Estimates for ideal, clean interfaces

formula & method & remark & result \\
\hline
ZrNi$_3$(10$\bar{1}$0) (P6$_3$/mmc) deposited on LaPd$_3$(100) (Pm$\bar{3}$m) & surrogate r2SCAN+rVV10 & - & interface separation energy 3.76 J/m^2 \\
Pd$_3$S(001) (Cmcm) deposited on BaPd(010) (Cmcm) & surrogate r2SCAN+rVV10 & - & interface separation energy 2.26 J/m^2 \\
NiF$_2$(100) (P4$_2$/mnm) deposited on Bi$_4$Te$_3$(10$\bar{1}$4) (R$\bar{3}$m) & surrogate r2SCAN+rVV10 & - & interface separation energy 0.36 J/m^2 \\
P63/mcm Hf5Si3(10-11) on P-3m1 CaCd2As2(0001) & surrogate r2SCAN+rVV10 & this method failed a lab check: work of separation & interface separation energy 1.97 J/m^2 \\
LuRh$_2$(111) (Fd$\bar{3}$m) deposited on CaAg(010) (Cmcm) & surrogate r2SCAN+rVV10 & - & interface separation energy 2.7 J/m^2 \\
Au(100) (Fm$\bar{3}$m) deposited on LaGa$_2$(0001) (P6/mmm) & surrogate r2SCAN+rVV10 & - & interface separation energy 2.96 J/m^2 \\
Mo$_2$N(100) (I4$_1$/amd) deposited on Na$_2$Te(111) (Fm$\bar{3}$m) & surrogate r2SCAN+rVV10 & this method failed a lab check: work of separation & interface separation energy 0.6 J/m^2 \\
Pa-3 CuS2(110) on Pnma LaLuO3(001) & surrogate r2SCAN+rVV10 & this method failed a lab check: work of separation & interface separation energy 1.47 J/m^2 \\
Re(0001) on B-ended MgB2(10−14) (aluminium diboride structure) & surrogate r2SCAN+rVV10 & this method has passed no lab check, and failed one on pairs that react & work of interfacial separation per unit area 3.36 J/m^2 \\
P6/mmm LaGa2(10-12) on I41/amd MoB(001) & surrogate r2SCAN+rVV10 & - & interface separation energy 2.56 J/m^2 \\
NiTe$_2$(0001) (P$\bar{3}$m1) deposited on KBr(100) (Fm$\bar{3}$m) & surrogate r2SCAN+rVV10 & this method failed a lab check: work of separation & interface separation energy 0.22 J/m^2 \\
W(110) on top of K-terminated cubic perovskite-structured KMgF$_3$(001) & surrogate r2SCAN+rVV10 & this method failed a lab check: a work of adhesion's change between two substrates & work of interfacial separation per unit area 0.31 J/m^2 \\